Calculated results with some random noise added

approximate HSE06 gives a complex of substitutional Al on the Zr sublattice and a N atom occupying an O site in Hf0.5Zr0.5O2 in hafnia's polar orthorhombic form, with Hf and Zr in alternate (001) planes a (+1/-1) level measured from the valence band maximum of 2.87 eV.
approximate HSE06 gives the V_O defect adjacent to a vacant Hf site in polar orthorhombic HfO2 [Pca21] (remark: v_Hf–v_O(-4) may not be converged; v_Hf(-4) may not be converged; v_Hf can rearrange into a lower defect) a stabilization energy of the pair in v_Hf(-4) + v_O(0) → v_Hf–v_O(-4) of 0.54 eV.
approximate r2SCAN gives interstitial H atoms, q = +1 in 4H-SiC a migration enthalpy (within the (0 0 1) plane) of 0.5 eV.
approximate r2SCAN gives Mn interstitial with charge +2 in AlN [P63mc] (wurtzite, unpaired electrons: 5) a kinetic barrier to long-range diffusion (within the (0 0 1) plane) of 1.09 eV.
approximate HSE06 gives Mg on Si's site next to interstitial O in β-Si3N4 (remark: Mg_Si–O_i can rearrange into a lower defect) a charge transition level (-1/-2) below the conduction band minimum of 3.5 eV.
approximate HSE06 gives the H interstitial with an extra F atom between lattice sites as its nearest neighbour in monoclinic ZrO2 (remark: F_i–H_i can rearrange into a lower defect) a distance of the +1/0 level below the conduction band of 3.72 eV.
approximate HSE06 gives the F_O-Li_Ga complex in β-Ga2O3 an energy lowering upon pairing, F_O(+1) + Li_Ga(-1) → F_O–Li_Ga(0) of 1.31 eV.
approximate HSE06 predicts that Al substituting for Si paired with a Ga atom occupying a Si site in silicon has a fixed-charge binding energy (q = 0) of 0.36 eV.